amorphous Ge2Ga2O7 on 4H-SiC | ML-r2SCAN with hybrid band edges (remark: a learned potential made the glass; this method failed a lab check) | conduction band offset (Ge2Ga2O7 minus 4H-SiC): -0.52 eV